Machine-learning estimates for known or invented materials (not calculations)

With ML-DFT-r2SCAN, we obtain for Tb2Rh3Sn5 in Cmc2_1, No. 36 a compression modulus of 111 GPa.
Calculations on C10Mg14Br6N2O4V2 in P-1, No. 2 with ML-DFT-HSE06 yield an estimated band gap of 1.8 eV.
Calculations on Cs2LiTmCl6 in Fm-3m with ML-DFT-r2SCAN yield an electron band mass of 1.7 m_0.
Calculations on the point defect H_i in PbMg15Te16 in I-43m, No. 217 with an ML model of the study of a defect (r2SCAN, against HSE06's band edges) (remark: further charges may be stable) yield a mid-gap defect formation energy in the most favourable chemical-potential limit of 1.4 eV.
Calculations on Ta2Fe2In3 in I4/mmm, No. 139 with ML-DFT-r2SCAN yield a formation enthalpy of 0.0 eV atom⁻¹.
Calculations on P212121 Rb2S5(001) on Fm-3m CsF(110) with ML-r2SCAN+rVV10 with HSE06 band edges yield a valence band lineup (Rb2S5 measured from CsF) of 2.4 eV.
Calculations on Cs3Sc3Ti2S10 in Cm, No. 8 with ML-DFT-r2SCAN yield a formation enthalpy of -1.9 eV atom⁻¹.
With ML-DFT-r2SCAN, we obtain for the neutral point defect V_O in AlHf2O3 in P2_1/m, No. 11 (O-rich limit) a defect formation energy of 6.0 eV.